ML estimates for possibly hypothetical materials

When K9Na3Mg4Cu8F36 in C2/m is calculated with ML-HSE06, the estimated min. direct gap is 4.63 eV.
We ran ML-r²SCAN on HfSn₈In₂ in C2/m and found that its rms Fermi velocity ⟨v_F²⟩^(1/2) is 6.43 ×10⁵ m/s.